Estimated by a model fitted to DFT

{"compound": "Ni2B (211)/IrO2 (101) stack", "method": "ML-estimated r2SCAN+rVV10", "work of separation (WoS) [J/m2]": 2.93}